# Neural-network predictions for known or invented materials (not calculations)

Formula; Symmetry; Theory; Result
Pt7Al8ZrI8O48; C2; ML-hybrid DFT (HSE06); formation energy -1.24 eV per atom
Sc2PdZn; Fm-3m; ML-DFT (r2SCAN); resistivity ρ at 300 K 21.2 micro-ohm cm